Calculated results with some random noise added

diamond (carbon), germanium substitutional adjacent to a boron substitutional (Ge_C–B_C) | approximate hybrid DFT (HSE06) | binding energy (positive if they attract) (between neutral defects): 0.26 eV
BeO [P63mc], Hf migration by the interstitial mechanism, wurtzite, charge +4 | approximate DFT (r2SCAN) | migration barrier (within the (0 0 1) plane): 2.59 eV
zinc-blende Si₀.₅Ge₀.₅, fluorine in an interstitial position adjacent to a boron substitutional on silicon (Fᵢ–B_Si), ordered alloy structure | approximate hybrid DFT (HSE06) (remark: B_Si–F_i can rearrange into a lower defect; B_Si(-1) can rearrange into a lower defect; F_i can rearrange into a lower defect) | binding energy (positive if they attract) (B_Si(-1) + F_i(-1) → B_Si–F_i(-2)): -0.35 eV
β-gallium(III) oxide, lithium in an interstitial position adjacent to a beryllium substitutional on gallium (Liᵢ–Be_Ga) | approximate hybrid DFT (HSE06) | binding energy (positive if they attract) (Be_Ga(-1) + Li_i(+1) → Be_Ga–Li_i(0)): 0.93 eV
α-quartz silicon dioxide, hydrogen in an interstitial position adjacent to a vacant silicon site (Hᵢ–Va_Si) | approximate hybrid DFT (HSE06) (remark: v_Si–H_i(-3) may not be converged; v_Si(-4) may not be converged) | binding energy (positive if they attract) (Fermi level at the conduction band's bottom): 1.37 eV
beta-silicon nitride, titanium substitutional on silicon adjacent to a germanium substitutional on silicon (Ti_Si–Ge_Si) | approximate hybrid DFT (HSE06) (remark: Ge_Si–Ti_Si(-3) has rearranged away from the named sites; some electrons of Ge_Si–Ti_Si(-3) may be the host's own) | binding energy (positive if they attract) (Ge_Si(-2) + Ti_Si(-1) → Ge_Si–Ti_Si(-3)): -0.91 eV
zinc(II) oxide, nitrogen substitutional on oxygen adjacent to a chlorine substitutional on oxygen (N_O–Cl_O) | approximate hybrid DFT (HSE06) | binding energy (positive if they attract) (between neutral defects): 1.56 eV
zircon-type hafnium orthosilicate, hydrogen in an interstitial position adjacent to a vacant hafnium site (Hᵢ–Va_Hf) | approximate hybrid DFT (HSE06) | binding energy (positive if they attract) (between neutral defects): 6.82 eV
anatase TiO2 [I41/amd], Mg on Ti's site | approximate hybrid DFT (HSE06) (remark: the host may rearrange around Mg_Ti(+2); the host may rearrange around Mg_Ti(+1)) | transition level above valence band (+2/+1): 0.42 eV
monoclinic hafnia, yttrium substitutional on hafnium adjacent to a tantalum substitutional on hafnium (Y_Hf–Ta_Hf) | approximate hybrid DFT (HSE06) | binding energy (positive if they attract) (between neutral defects): 4.07 eV
tetragonal STO, niobium substitutional on titanium adjacent to a lanthanum substitutional on strontium (Nb_Ti–La_Sr) | approximate hybrid DFT (HSE06) (remark: sensitive to the host's soft mode; the perfect host can distort, which the reference lacks) | binding energy (positive if they attract) (Fermi level at mid-gap): -0.21 eV
silicon, platinum substitutional adjacent to a bismuth substitutional (Pt_Si–Bi_Si) | approximate hybrid DFT (HSE06) | binding energy (positive if they attract) (Bi_Si(+1) + Pt_Si(0) → Bi_Si–Pt_Si(+1)): 0.17 eV
4H-silicon carbide [P6₃mc], native carbon interstitial adjacent to a vanadium substitutional on silicon | approximate hybrid DFT (HSE06) | binding energy (positive if they attract) (vanadium_Si(+1) + C_i(+1) → vanadium_Si–C_i(+2)): 1.52 eV
cubic Sc2O3 [Ia-3], F on O's site next to Zr on Sc's site | approximate hybrid DFT (HSE06) | binding energy (positive if they attract) (F_O(-1) + Zr_Sc(-1) → F_O–Zr_Sc(-2)): 0.14 eV
diamond-cubic Ge [Fd-3m], C on Ge's site next to interstitial H | approximate hybrid DFT (HSE06) | transition level below conduction band (0/-1): 0.44 eV
garnet Y₃Al₅O₁₂, interstitial magnesium (Mgᵢ) diffusion, 2+ charge state | approximate DFT (r2SCAN) | migration barrier (in all three dimensions): 1.2 eV
tungstenite (tungsten disulphide) [P6₃/mmc], niobium substitutional on tungsten adjacent to a chlorine substitutional on sulfur (Nb_W–Cl_S) | approximate hybrid DFT (HSE06) | binding energy (positive if they attract) (between neutral defects): 2.37 eV
W [Im-3m], Nb migration by the vacancy mechanism, bcc, on W's site, paired with a vacancy of W | approximate DFT (r2SCAN) | migration barrier (in all three dimensions): 1.58 eV
IGZO [P2/m], nitrogen substitutional on oxygen adjacent to a nitrogen substitutional on oxygen (N_O–N_O), ordered alloy structure | approximate hybrid DFT (HSE06) | transition level above valence band (-1/-2): 2.12 eV
α-Al2O3 [R-3c], C on Al's site next to Si on Al's site | approximate hybrid DFT (HSE06) (remark: C_Al–Si_Al(-2) has rearranged away from the named sites; the host may rearrange around C_Al–Si_Al(-2); the host may rearrange around C_Al(-3)) | binding energy (positive if they attract) (C_Al(-3) + Si_Al(+1) → C_Al–Si_Al(-2)): 1.8 eV
zinc-blende GaAs [F-43m], vacancy of As next to a vacancy of Ga | approximate hybrid DFT (HSE06) (remark: v_As can rearrange into a lower defect; v_Ga can rearrange into a lower defect) | binding energy (positive if they attract) (v_As(+1) + v_Ga(-3) → v_As–v_Ga(-2)): 1.47 eV
hexagonal boron nitride, oxygen substitutional on nitrogen adjacent to a magnesium substitutional on boron (O_N–Mg_B) | approximate hybrid DFT (HSE06) | binding energy (positive if they attract) (Mg_B(-1) + O_N(+1) → Mg_B–O_N(0)): 3.49 eV
hexagonal La2O3 [P-3m1], Y on La's site next to a vacancy of O | approximate hybrid DFT (HSE06) | binding energy (positive if they attract) (Y_La(0) + v_O(0) → Y_La–v_O(0)): 0.27 eV
CdTe [F-43m], Mo migration by the interstitial mechanism, zinc-blende, charge +1, unpaired electrons: 5 | approximate DFT (r2SCAN) | migration barrier (in all three dimensions): 0.41 eV
2H-molybdenum disulphide, hydrogen in an interstitial position adjacent to a chlorine substitutional on sulfur (Hᵢ–Cl_S) | approximate hybrid DFT (HSE06) | transition level above valence band (0/-1): 1.05 eV
indium(III) phosphide, interstitial sulfur (Sᵢ) diffusion, neutral charge state | approximate hybrid DFT (HSE06) | migration barrier (in all three dimensions): 0.81 eV
gallium(III) nitride, native gallium interstitial adjacent to a phosphorus substitutional on nitrogen (Gaᵢ–P_N) | approximate hybrid DFT (HSE06) | binding energy (positive if they attract) (Fermi level at the valence band's top): 0.35 eV
gallium(III) phosphide, zinc substitutional on gallium adjacent to a sulfur substitutional on phosphorus (Zn_Ga–S_P) | approximate hybrid DFT (HSE06) | binding energy (positive if they attract) (Fermi level at the conduction band's bottom): 1.02 eV
cuprite copper(I) oxide, vacant oxygen site adjacent to a chlorine substitutional on oxygen (Va_O–Cl_O) | approximate hybrid DFT (HSE06) (remark: the host may rearrange around Cl_O(-1)) | binding energy (positive if they attract) (Fermi level at the conduction band's bottom): 0.15 eV
aluminum arsenide, interstitial silicon (Siᵢ) diffusion, neutral charge state | approximate hybrid DFT (HSE06) (remark: At the highest saddle the closed shell isn't the lowest electronic state; If the spin changes on the way, to 2 unpaired electrons, the barrier in r2SCAN could be as low as 0.52 eV) | migration barrier (in all three dimensions): 0.59 eV
ordered Hf₀.₅Zr₀.₅O₂ [Pc], silicon substitutional on hafnium adjacent to a gallium substitutional on hafnium (Si_Hf–Ga_Hf), ordered alloy structure | approximate hybrid DFT (HSE06) (remark: some electrons of Ga_Hf–Si_Hf(-3) may be the host's own; some electrons of Si_Hf(-2) may be the host's own) | binding energy (positive if they attract) (Ga_Hf(-1) + Si_Hf(-2) → Ga_Hf–Si_Hf(-3)): 0.24 eV
monoclinic zirconium dioxide, fluorine in an interstitial position adjacent to a carbon substitutional on oxygen (Fᵢ–C_O) | approximate hybrid DFT (HSE06) (remark: C_O–F_i(-1) can rearrange into a lower defect; the host may rearrange around C_O–F_i(-1); C_O–F_i can rearrange into a lower defect; F_i can rearrange into a lower defect) | binding energy (positive if they attract) (C_O(0) + F_i(-1) → C_O–F_i(-1)): 1.55 eV